| Crystal | Space group | Case | Functional | Remark | Result |
|---|---|---|---|---|---|
| cubic Ni6In2C (nickel indium carbide) | Fm-3m | - | ML-r2SCAN | - | shear modulus μ 54 GPa |
| triclinic Rb2BaGeO4 | P1 | - | ML-HSE06 | - | predicted band gap Eg 4.89 eV |
| orthorhombic K2SeS4 | Pnma | - | ML-r2SCAN | - | effective mass of holes 1.62 m_0 |
| a-Ge-Ta-O (cation ratio Ge:Ta = 53:47) | - | - | ML-r2SCAN with HSE06's shift | a learned potential made the glass; this method failed a lab check | predicted optical band gap Eg from the Tauc plot 4.99 eV |
| hexagonal Zr-Ti-Al compound Zr5TiAl3 | P6_3/mcm | - | ML-r2SCAN | - | ΔEf -0.36 eV atom⁻¹ |
| Ta3Ir | Pm-3n | Ir and Ta on each other's sites, charge: 0 | ML-r2SCAN | - | total energy change on exchanging the positions of two nearby atoms 1.96 eV |
| triclinic Li2NpIn3PbI2Cl9 | P-1 | - | ML-r2SCAN+rVV10 | - | ΔEf -1.49 eV atom⁻¹ |
| cubic Li3NbTe4 (lithium niobium telluride) | P-43m | - | ML-r2SCAN | - | shear modulus μ 3.75 GPa |
| orthorhombic Mg-Ag-Hf-Ga compound Mg3Ag4Hf2Ga2 | Cmmm | - | ML-r2SCAN | - | shear modulus μ 37.9 GPa |
| Er3Si5/c-BN(001) metal-semiconductor junction | - | - | ML-r2SCAN | - | interfacial energy 2.86 J m⁻² |
| a-Si-Sr-La-O (cation ratio Si:Sr:La = 72:16:12) | - | - | an ML model of a learned potential | - | ρ_mass 3.13 g/cm3 |
| crystalline HfW/a-Al2O3 | - | - | ML-r2SCAN | a learned potential made the glass; this method failed a lab check | effective work function (EWF) 3.83 eV |
| a-Ti27.7Ta7.8O43.9N20.6 | - | - | ML-r2SCAN with HSE06's shift | a learned potential made the glass; this method failed a lab check | predicted optical band gap Eg from the Tauc plot 3.17 eV |
| amorphous arsenic-selenium (3 at.% As and 97 at.% Se) | - | - | ML-r2SCAN+rVV10 | a learned potential made the glass | mass density ρm 4.19 g/cm3 |
| a-Sc0.5Ta0.5O1.45N0.36 on a gallium nitride substrate | - | - | ML-r2SCAN with hybrid band edges | a learned potential made the glass; this method failed a lab check | conduction band offset (CBO, Sc0.5Ta0.5O1.45N0.36 minus GaN) 1.04 eV |
| ScAl3SiC4 | P-3m1 | - | ML-HSE06 | - | predicted band gap Eg 0.85 eV |
| tetragonal ordered Mg0.5Zn0.5Se | P-4m2 | substitutional aluminum on the magnesium site (AlMg) | ML-HSE06 | further charges may be stable | (0/+) CTL above the VBM 2.94 eV |
| triclinic Cs32Be7ZnAs14P2 | P-1 | - | ML-HSE06 | - | high-frequency relative permittivity 5.07 |
| a-Si0.6Ti0.4O2 on a germanium substrate | - | - | ML-r2SCAN with hybrid band edges | a learned potential made the glass; this method failed a lab check | conduction band offset (CBO, Si0.6Ti0.4O2 minus Ge) 2.26 eV |
| orthorhombic Y-Mg-Rh compound Y6MgRh2 | Immm | - | ML-r2SCAN | - | shear modulus μ 23.0 GPa |
| monoclinic Ba-Ag-Ga compound Ba8AgGa2 | C2/m | - | ML-r2SCAN+rVV10 | - | shear modulus μ 7.7 GPa |
| triclinic C15H24N2O4 | P1 | - | ML-r2SCAN+rVV10 | - | electron effective mass m* 8.7 m_0 |
| a-Si-Al-Ti-O (cation ratio Si:Al:Ti = 62:34:4) | - | - | ML-r2SCAN | a learned potential made the glass | predicted bandgap with tail states 3.47 eV |
| amorphous germanium-selenium-sulfur (20 at.% Ge, 51 at.% Se and 29 at.% S) | - | - | ML-r2SCAN | a learned potential made the glass | static relative permittivity 6.66 |